Estimated by a model fitted to DFT

[ML-HSE06] monoclinic ZrO2, nearest-neighbour pair of the Mn_i defect and Al substituting for Zr: binding energy of the +3 complex = 2.09 eV